## Ba₂Cd₂FeCuO₈ (No. 12)
ML-r2SCAN+U results
shear modulus: 46.9 GPa

## CdZnSe2 (Cc)
ML-r2SCAN+rVV10 results
shear modulus: 20.5 GPa

## PtSn₅Se₄ (No. 139)
ML-r2SCAN+rVV10 results
shear modulus: 28.1 GPa

## In₄FeTePd₂Rh₂ (No. 62)
ML-r2SCAN meta-GGA results
shear modulus: 38.1 GPa

## InFeNi8Ag5Au4 (P-3)
ML-r2SCAN meta-GGA results
shear modulus: 39.0 GPa

## FrAg₂I₃ (No. 62)
ML-r2SCAN+rVV10 results
shear modulus: 5.2 GPa

## Sc15Cu8As9 (P2/m)
ML-r2SCAN meta-GGA results
shear modulus: 54 GPa

## MgNi₃Mn₂O₈ (No. 44)
ML-r2SCAN+U results
shear modulus: 74 GPa

## NiAl₅Ga (No. 123)
ML-r2SCAN meta-GGA results
shear modulus: 43.3 GPa

## BaLaInSe₄ (No. 11)
ML-r2SCAN+rVV10 results
shear modulus: 17.3 GPa

## Li₂LaYCd₂In₂Te₉ (No. 25)
ML-r2SCAN+rVV10 results
shear modulus: 13.9 GPa

## Tm₃IrGa₃Ge₂ (No. 189)
ML-r2SCAN meta-GGA results
shear modulus: 69 GPa